Surrogate-model predictions

## Pnma CaSnO3(010) on Fm-3m CdF2(110)
ML-estimated r2SCAN+rVV10 results
ideal work of separation (W_sep): 1.56 J m⁻²

## Ca(001)–MgO(001) interface
ML-estimated r2SCAN+rVV10 results
remark: this method failed a lab check: a work of adhesion's change between two substrates
separation work: 0.3 J m⁻²

## Fm-3m PbSe(100) on R-3c GaF3(11-20)
ML-estimated r2SCAN+rVV10 results
ideal work of separation (W_sep): 0.51 J m⁻²

## Pm-3m NbIr3(100) on Pm-3m VIr3(111)
ML-estimated r2SCAN+rVV10 results
ideal work of separation (W_sep): 5.73 J m⁻²

## hexagonal Be(0001) deposited on hexagonal MnSb(10-10)
ML-estimated r2SCAN+rVV10 results
ideal work of separation (W_sep): 1.77 J m⁻²

## trigonal Zr5Te6(11-20) deposited on tetragonal Nb5Se4(100)
ML-estimated r2SCAN+rVV10 results
ideal work of separation (W_sep): 0.8 J m⁻²

## tetragonal TiH2(101) deposited on cubic LaSb(100)
ML-estimated r2SCAN+rVV10 results
ideal work of separation (W_sep): 1.17 J m⁻²

## hexagonal CuS(0001) deposited on cubic Pt(111)
ML-estimated r2SCAN+rVV10 results
ideal work of separation (W_sep): 2.31 J m⁻²

## cubic SrN2O6(110) deposited on cubic GaAs(110)
ML-estimated r2SCAN+rVV10 results
ideal work of separation (W_sep): 0.36 J m⁻²

## rhombohedral NiCl2(0001) deposited on cubic BN(110)
ML-estimated r2SCAN+rVV10 results
ideal work of separation (W_sep): 0.28 J m⁻²

## cubic Cu(111) deposited on cubic ZrRu(100)
ML-estimated r2SCAN+rVV10 results
ideal work of separation (W_sep): 3.51 J m⁻²

## P63/mmc Hf(0001) on P-31m BaSb2O6(11-20)
ML-estimated r2SCAN+rVV10 results
remark: this method failed a lab check: work of separation
ideal work of separation (W_sep): 4.96 J m⁻²